* SrMgMn2Ga4 (C2221): ML-r2SCAN free-carrier plasma frequency 2.67 eV
* Ta4NbRu (Cmmm): ML-r2SCAN free-carrier plasma frequency 5.62 eV
* Na3CaMg2Si6Pd12 (P1): ML-r2SCAN free-carrier plasma frequency 3.30 eV
* AuBiSb (P-62m): ML-r2SCAN+rVV10 free-carrier plasma frequency 5.34 eV
* Sr2Si3CoSb4 (P-4m2): ML-r2SCAN free-carrier plasma frequency 4.25 eV
* LaScAu4Zn2 (I-43m): ML-r2SCAN free-carrier plasma frequency 4.36 eV
* BaNiZn (Pnma): ML-r2SCAN intraband plasma energy at the r2SCAN level 2.93 eV
* Ni2CoTe2 (Ibam): ML-r2SCAN free-carrier plasma frequency 2.75 eV
* Ac4Hf5CoPt5 (P42/nnm): ML-r2SCAN free-carrier plasma frequency 2.98 eV
* YRh4As (Cmmm): ML-r2SCAN free-carrier plasma frequency 4.29 eV
* V4C2P (Cmcm): ML-r2SCAN free-carrier plasma frequency 2.83 eV
* MnRu4SiB2 (I4/mcm): ML-r2SCAN free-carrier plasma frequency 2.84 eV
* Sc2VGa3 (P6_3/mmc): ML-r2SCAN free-carrier plasma frequency 1.79 eV
* Au2AgSn (Pmmn): ML-r2SCAN free-carrier plasma frequency 6.67 eV
* Sc4Ru2Sn5 (P2/m): ML-r2SCAN free-carrier plasma frequency 4.01 eV
* Rh4Pt2Sn2B (P4/nmm): ML-r2SCAN free-carrier plasma frequency 2.53 eV
* Ba7BiPb2O2 (I4/mmm): ML-r2SCAN+rVV10 free-carrier plasma frequency 1.28 eV
* Sr2LiAl4Sn3 (P6_3/mmc): ML-r2SCAN free-carrier plasma frequency 3.71 eV
* NdCr4Al8 (I4/mmm): ML-r2SCAN free-carrier plasma frequency 2.02 eV
* Ca2Cu5Si3 (Ibam): ML-r2SCAN free-carrier plasma frequency 4.04 eV
* Sr2Zn4Ga3Sn (P-4m2): ML-r2SCAN free-carrier plasma frequency 5.37 eV
* BaRh5P2 (Immm): ML-r2SCAN free-carrier plasma frequency 3.56 eV
* U3TiSb5 (P6_3/mcm): ML-r2SCAN+rVV10 free-carrier plasma frequency 2.74 eV
* Ge2Mn3Sb2O2 (Immm): ML-r2SCAN free-carrier plasma frequency 3.13 eV
* Sr8Pd5Pt (I-4): ML-r2SCAN free-carrier plasma frequency 2.39 eV
* V5Fe3GeC2 (P-6m2): ML-r2SCAN free-carrier plasma frequency 1.82 eV
* La5Au2In (I4/mcm): ML-r2SCAN free-carrier plasma frequency 2.13 eV
* Sc2PdTi (Pmma): ML-r2SCAN free-carrier plasma frequency 2.60 eV
* Sc8Si3Te4Se (R-3m): ML-r2SCAN free-carrier plasma frequency 3.11 eV
* HfZr2Ni4Ge4 (Immm): ML-r2SCAN free-carrier plasma frequency 1.81 eV
* W3NbIn2C2 (P3m1): ML-r2SCAN free-carrier plasma frequency 4.81 eV
* Nb5Ni4As2P2 (I4/m): ML-r2SCAN free-carrier plasma frequency 2.45 eV